{"formula": "Al₂MgS₃Se", "sg": "No. 1", "xc": "ML-DFT (r2SCAN)", "first-moment Debye temperature [K]": 495}
{"formula": "Nb₂S₉Se₉V₂", "sg": "No. 4", "xc": "ML-r²SCAN+rVV10", "first-moment Debye temperature [K]": 410}
{"formula": "GaO₆Y₃", "sg": "No. 148", "xc": "ML-DFT (r2SCAN)", "first-moment Debye temperature [K]": 635}
{"formula": "CdS₄Ta₂", "sg": "No. 44", "xc": "ML-DFT (r2SCAN)", "first-moment Debye temperature [K]": 437}